cubic LaSn$_{3}$(100)/orthorhombic AlInN$_{2}$(100) [wurtzite (11-20)] Schottky contact, fit 2 by ML-r2SCAN+rVV10 with HSE06 band edges (remark: this method failed a lab check) -> n-type Schottky barrier 0.67 eV